Estimates from a network trained on simulations for materials that may not exist.

When a LuInO$_3$(11$\bar{2}$0) slab (space group #185) is calculated with ML-r2SCAN, the valence band maximum below the vacuum level is 5.96 eV.